crystal	symmetry	case	theory	remark	result
CaNdBiO	#129	-	ML-r2SCAN+rVV10	4f levels left out	predicted bandgap 0.00 eV
Imm2 Cu2SnTe3(010) on Pnma SrZrO3(010)	-	-	ML-r2SCAN+rVV10	this method failed a lab check	interfacial work of separation 0.51 J/m^2
Gd6Lu2Te3AsIr4	#99	-	ML-r2SCAN+rVV10	-	predicted bandgap 0.00 eV
K2NpBr4Cl2	C2/m	-	ML-r2SCAN+rVV10	-	predicted bandgap 1.65 eV
CdInPS	R3m	interstitial H	ML-r2SCAN+rVV10 with HSE06 band edges	further charges may be stable	donor level (+/0) above Ev 1.55 eV
Pb (001)/fluorite-type ThO2 (111) interface	-	-	ML-r2SCAN+rVV10 with HSE06 band edges	-	n-type Schottky barrier 2.60 eV
AgReO4	#227	-	ML-r2SCAN+U+rVV10	-	elastic shear modulus 9.8 GPa
Ca18SbTe12As3	#161	V_Te×, Te-rich	ML-DFT-r2SCAN	-	formation energy E_f 4.49 eV
cubic La2Zr2O7 (110)/orthorhombic GeSe (001) stack	-	-	ML-r2SCAN+rVV10 with HSE06 band edges	-	VBO (film − the substrate) -2.93 eV
Y6Zn2Ga	#71	-	ML-DFT-r2SCAN	-	plasma frequency 1.47 eV
Y6InSe3S2 (10-1) surface	#12	-	ML-RPBE	-	DFT (RPBE) adsorption energy for H* -0.04 eV
monolayer PtTe2/Cd (10-10) interface	-	-	ML-r2SCAN+rVV10 with HSE06 band edges	this method failed a lab check	n-type Schottky barrier 0.66 eV